Machine-learning estimates for materials that may not exist.

a-Nb–As–Se (26 at.% Nb, 20 at.% As and 54 at.% Se) by ML-r2SCAN+rVV10 (remark: a learned potential made the glass) => E_form -0.54 eV per atom
amorphous Zr49B27Co21Hf3 by ML-r²SCAN (remark: a learned potential made the glass) => E_form -0.25 eV per atom
amorphous Ga37S30Se33 by ML-r2SCAN+rVV10 (remark: a learned potential made the glass) => E_form -0.58 eV per atom
amorphous Zr91Al9 oxynitride with 20% N by ML-r2SCAN+rVV10 (remark: a learned potential made the glass) => E_form -3.20 eV per atom
a-GePGaOx (Ge:P:Ga = 73:15:12) by ML-r2SCAN+rVV10 (remark: a learned potential made the glass) => E_form -1.85 eV per atom
a-Si-Al-O-N (cation ratio Si:Al = 60:40, N/(N+O) = 0.33) by ML-r2SCAN+rVV10 (remark: a learned potential made the glass) => E_form -2.35 eV per atom
amorphous Fe–K–W alloy (76 at.% Fe, 20 at.% K and 4 at.% W) by ML-r²SCAN (remark: a learned potential made the glass) => E_form 0.27 eV per atom
a-Si0.663B0.337:H (8 at.% H, mass density 2.240 g cm⁻³) by ML-r2SCAN+rVV10 (remark: a learned potential made the glass) => E_form 0.28 eV per atom